Estimated by a model fitted to DFT

Q: What does ML-predicted HSE06 give for Hf on Ga's site next to Mg on Ga's site in wurtzite GaN [P63mc]?
A: The pairing energy ((Hf_Ga-Mg_Ga) (q = 0) from Hf_Ga (q = +1) + Mg_Ga (q = -1), energy released on pairing) is 0.54 eV.